Surrogate-model predictions

polar orthorhombic HfO2, Li_i-O_i complex; estimated HSE06 (remark: shallow levels aren't counted); position of the +1/-1 level above the VBM 2.06 eV